Calculated results with some random noise added

beta-Si3N4 [P63/m], single Mg atom replacing Si immediately neighbouring Ti substituting for Si by approximate HSE06 => (0/-1) level measured from the valence band maximum 1.37 eV
monoclinic HfO2, one H atom in an interstitial position next to La at a site normally held by Hf by approximate HSE06 => energy of the +1/0 transition above the valence band top 0.55 eV
diamond, substitutional P on the C site adjacent to H at an interstitial site by approximate HSE06 (remark: P_C–H_i(+2) is lower with its parts further apart) => +2/+1 level, VBM-referenced 0.23 eV
germanium, In at a site normally held by Ge as a nearest neighbour of the Si_Ge substitutional defect by approximate HSE06 => fixed-charge binding energy (q = -1) 0.11 eV
HfZrO4 [Pc], Y-on-Zr substitution with substitutional La on the Zr site as its nearest neighbour, an ordered alloy by approximate HSE06 => transition level below conduction band (0/-2) 4.36 eV
A-type La2O3, Ge_La-H_i pair by approximate HSE06 (remark: the host may rearrange around Ge_La–H_i(0)) => binding energy (positive if they attract) (Ge_La(+1) + H_i(-1) → Ge_La–H_i(0)) 0.84 eV
YF3 [Pnma], interstitial Fe atom, q = +3, orthorhombic, unpaired electrons: 5 by approximate r2SCAN => migration barrier (along [0 1 0]) 1.76 eV
WSe2 [P63/mmc], Br migration by the interstitial mechanism, bulk 2H, charge +1 by approximate HSE06 => migration enthalpy (within the (0 0 1) plane) 0.36 eV
silicon, interstitial F atom as a nearest neighbour of the Au_Si substitutional defect by approximate HSE06 => 0/-1 charge-state transition energy above the VBM 1 eV
orthorhombic Si2N2O, N_O-V_O pair by approximate HSE06 => ε(+1/0) − E_V 1.93 eV
3C-SiC, B substituting for C and P at a site normally held by Si on neighbouring sites by approximate HSE06 => binding energy in the neutral charge state 2.88 eV
ZrSiO4 [I41/amd], Cl atom at an interstitial site [+1], zircon-type by approximate HSE06 => migration barrier (along [0 0 1]) 0.05 eV
alpha-quartz GeO2, P_Ge substitutional defect with the O vacancy as its nearest neighbour by approximate HSE06 (remark: P_Ge–v_O(0) is lower with its parts further apart) => transition level above valence band (0/-1) 5 eV
alpha-quartz SiO2 [P3221], nearest-neighbour pair of an interstitial Li atom and substitutional C on the Si site by approximate HSE06 (remark: C_Si–Li_i can rearrange into a lower defect) => transition level below conduction band (0/-1) 2.28 eV
α-Al2O3, nearest-neighbor pair of zirconium on the aluminum site and a Cl_O substitution by approximate HSE06 => binding energy for Cl_O(+1) + Zr_Al(+1) → Cl_O–Zr_Al(+2) -0.36 eV
zinc-blende AlAs [F-43m], H atom at an interstitial site beside a vacant As site by approximate HSE06 => ε(-1/-2) referenced to the valence band edge 2.01 eV